A fitted model's guesses for real and hypothetical materials.

Calculations on Ti6CIn2 in P4_2/mnm with ML-DFT (r2SCAN) yield a negative ratio of transverse to axial strain of 0.28. With ML-DFT (r2SCAN), we obtain for Zr2AlZnRh in P3 a negative ratio of transverse to axial strain of 0.33.